Surrogate-model predictions

HoTl (100) on top of Cu₆Sn₅ (001); ML-predicted r2SCAN+rVV10; work of separation 2.8 J/m²
Mg (0001) on top of bcc W (100); ML-predicted r2SCAN+rVV10; work of separation 2.9 J/m²
Pnma Cr3C2(001) on P42/mnm CoF2(100); ML-predicted r2SCAN+rVV10 (remark: this method failed a lab check: work of separation); work of separation 1.7 J/m²
ZrGeO₄ (112) on top of BaZnOS (110); ML-predicted r2SCAN+rVV10; work of separation 1.5 J/m²
TbMg (110) on top of SrHCl (001); ML-predicted r2SCAN+rVV10 (remark: this method failed a lab check: work of separation); work of separation 0.5 J/m²
CoGa (110) on top of Ca₃SnO (110); ML-predicted r2SCAN+rVV10 (remark: this method failed a lab check: work of separation); work of separation 1.4 J/m²
BaPbO₃ (100) on top of SiO₂ (100) (P4₁2₁2); ML-predicted r2SCAN+rVV10; work of separation 2.8 J/m²
CaMg₂Sb₂ (10-11) on top of hexagonal GaN (10-10); ML-predicted r2SCAN+rVV10; work of separation 1.1 J/m²
Im-3m Ta(100) on R-3c Ni3C(10-14); ML-predicted r2SCAN+rVV10; work of separation 5.3 J/m²
R-3m LiCoO2(10-14) on P4/nmm PrOI(001); ML-predicted r2SCAN+rVV10; work of separation 0.3 J/m²
Nb (100) on top of KErTe₂ (10-11); ML-predicted r2SCAN+rVV10 (remark: this method failed a lab check: work of separation); work of separation 1.3 J/m²
Imm2 Cu2SnTe3(010) on Pm-3m FeNi3(111); ML-predicted r2SCAN+rVV10; work of separation 1.8 J/m²
Cmcm BaPdS2(110) on R-3m SrUO4(01-12); ML-predicted r2SCAN+rVV10; work of separation 0.7 J/m²
Bi (0001) on top of tetragonal YSi₂ (001); ML-predicted r2SCAN+rVV10; work of separation 0.7 J/m²
Pd (001) on top of aluminium diboride-structured MgB₂ (10−11); ML-predicted r2SCAN+rVV10 (remark: this method has passed no lab check, and failed one on pairs that react); work of separation 3.9 J/m²
Ni₅Ge₃ (100) on top of TmIn₃ (100); ML-predicted r2SCAN+rVV10; work of separation 3 J/m²